Surrogate-model predictions

According to ML-estimated HSE06, a single C atom replacing O in the first coordination shell of F substituting for O in rutile SnO2 (remark: shallow levels aren't counted) has a thermodynamic +3/0 level above the valence band of 2.16 eV.
According to ML-predicted r2SCAN, C migration by the vacancy mechanism in Co [P63/mmc] (hcp, on Co's site, paired with a vacancy of Co) has a migration barrier of 0.93 eV.
According to estimated HSE06, Hf on Ga's site next to Si on O's site in beta-Ga2O3 [C2/m] (remark: shallow levels aren't counted) has a +3/+1 ionization level above the VBM of 2.09 eV.
At the estimated hybrid DFT (HSE06) level, the complex formed by substitutional vanadium and substitutional titanium in silicon-I shows a binding energy Eb for Fermi energy at the conduction band edge (isolated defects minus complex) of 0.38 eV.
According to surrogate HSE06, the nearest-neighbour configuration of Li substituting for Sc and one N atom in place of a host O atom in cubic Sc2O3 [Ia-3] has a charge-conserving binding energy for Li_Sc(-2) + N_O(+4) → Li_Sc–N_O(+2) of 3.63 eV.
According to estimated HSE06, a Li_i interstitial beside interstitial hydrogen in zinc-blende GaSb has a binding energy at E_F = mid-gap of 0.47 eV.
According to ML-HSE06, a nearest-neighbor pair of a N atom occupying a C site and a Cl_C substitution in 4H-SiC has a charge-neutral pair binding energy of 1.12 eV.
According to ML-estimated r2SCAN, the +3 state of the interstitial Cr atom in fluorite CaF2 has a rate-limiting migration barrier of 2.36 eV.